# ML estimates for real and hypothetical materials (not simulated directly)

- tetragonal Mg₂TeO [I4̄2d]: ML-r2SCAN+rVV10 phonon contribution to the Helmholtz free energy (T = 50 K) 47.5 meV atom⁻¹
- monoclinic TiCrAgS₄ [P2/m]: ML-DFT-r2SCAN estimated smallest direct gap 0.41 eV
- rhombohedral PdHg₁₄Fe₃In₇Ti₁₄ [R3m]: ML-DFT-r2SCAN abs. cross section per particle volume (small sphere in water, 400–700 nm) 12.7 μm²/μm³
- trigonal VNb₂Hf₃C₄ [P3̄]: ML-DFT-r2SCAN interband contribution to ε2 at 0.5 eV 53
- rhombohedral LaGaB₂O₆ [R3̄], calculated at 300 K: ML-DFT-r2SCAN ω at 50% κph accumulation 74.0 cm⁻¹
- tin-arsenic-tellurium glass (17 at.% Sn, 64 at.% As and 19 at.% Te): ML-r2SCAN+rVV10 (remark: a learned potential made the glass) average nearest-neighbor bond length 2.664 Å
- trigonal Mg₂K₂Ge₂S₇ [P3̄]: ML-DFT-r2SCAN splitting between the lowest and second-lowest conduction bands 0.54 eV
- monoclinic GaOsZr₂ [C2/c]: ML-r2SCAN+rVV10 energy of cohesion 6.39 eV atom⁻¹